crystal	method	remark	result
ZrO2 (001) [P42/nmc] covered by Sr3GeO (100) [Pnma]	ML-r²SCAN+rVV10	this method failed a lab check	work of separation 0.89 J/m²
HoNiSb (110) [F-43m]/Y3Al5O12 (100) [Ia-3d] heterointerface	ML-r²SCAN+rVV10 with HSE06 band edges	4f levels left out	valence offset (film less substrate) 4.53 eV